{"compound": "GeSn (Sn content 3.125%)–SiSn (Sn content 3.125%) heterointerface (substrate: Si(001))", "method": "ML-HSE06+SOC", "remark": "this method failed a lab check", "band offset CBM(Si0.96875Sn0.03125) − CBM(Ge0.96875Sn0.03125) [eV]": -0.38}
{"compound": "Cu2P4S3I2 bilayer", "method": "ML-r²SCAN+rVV10", "remark": "this method failed a lab check", "work of separation W_sep [J/m^2]": 0.261}